AgPdAuO4 [No. 74], gold antisite on the palladium site; ML-DD-RSH-CAM (remark: further charges may be stable); charge-state transition level (0/-) referenced to the VBM 1.06 eV
Gd3YCo4O12 [Pm]; ML-hybrid DFT (HSE06); E_f -2.45 eV per atom
SrNbCu2SnIr (1 1 1) [No. 225]; ML-r²SCAN+rVV10; electron work function 2.87 eV
Ce2Tl3Cd3Pd [P63/mmc]; ML-DFT (r2SCAN); E_f -0.38 eV per atom
Sr2CuZn6Ga [No. 166]; ML-DFT (r2SCAN); bare plasma frequency ωpl 3.60 eV
AuGa2 deposited on AlGaN2(0001); ML-DFT (r2SCAN); interfacial energy σ 1.24 J m-2
Ni3Se2(01-12) deposited on YOF(0001); ML-r²SCAN+rVV10 (remark: this method failed a lab check); ideal work of separation 0.36 J m-2
CaYO2F [No. 160], temp. 300 K; ML-DFT (r2SCAN); lattice thermal conductivity without isotope scattering 9.8 W/(m·K)
glassy Se47S31Sb22; ML-hybrid DFT (HSE06) (remark: a learned potential made the glass); predicted bandgap without tail states 1.65 eV
InLa3O6 [No. 60]; ML-DFT (r2SCAN); E_f -3.19 eV per atom
Na2Zn4Cu4SiO16F6 [C2/m]; ML-r²SCANh; εs 9.3
Sn(100) in contact with Zr-terminated CaZrO3(010) (orthorhombic perovskite type); ML-r²SCAN+rVV10 (remark: this method failed a lab check); ideal work of separation 0.69 J m-2
Ba4CoC3N4Cl2 [P2/m]; ML-hybrid DFT (HSE06); predicted bandgap 2.11 eV
ScIrH3 (1 1 0) [No. 127]; ML-DFT (r2SCAN); electron work function 3.54 eV
BaLa3Cu2O4 [No. 38]; ML-DFT (r2SCAN); K0 80 GPa
Cu2GaAlTe2S2 [C2]; ML-r²SCAN+rVV10; K0 71 GPa